Estimates, from a fitted model

Each compound, then its ML-estimated thermal conductivity [W/(m K)]
KSc(WO4)2, 2.86
LiAuO2, 6.0
Sr3Li12InP7, 2.72
MgPbC2O6 (R-3), 2.24
EuFeSb, 2.50
BeGa2S4, 5.8
Ti2TeO6, 2.20
Li0.85Na0.15NbO3, 2.82
Li4Ba3Ge4, 1.38
Hf3Co3Al4, 12.2
Pr3Ga5O12, 6.4
ZrAlGa, 25.8
ZrIrP, 7.1
BaCu2SnW2Se8, 0.81
Eu2GeO4, 3.02
K0.65Zr0.35NiBi, 9.0
Mg0.1Au0.9, 105
Tb0.2W0.8Si2.06, 14.1
BaGa4Te7 (Pc, No. 7), 0.63
Y2Te2O, 1.89
Sr2YSbO6 (P21/c, No. 14), 3.10
Cs3TlCl4, 0.422
NbMnTe5 (Cmcm, No. 63), 4.24
Eu2.1Pr0.9Ga5O12, 3.87
Ga3As2S, 9.8
LiTlSe2, 1.42
MgSi0.9Ge0.1N2Yb0.02O0.03, 14.7
Hf2N1.6Cl0.4O, 5.4
Re2P4O13, 5.8
ZnB2S4, 7.3
LiLuTe2, 1.65
Li8SiS6, 2.79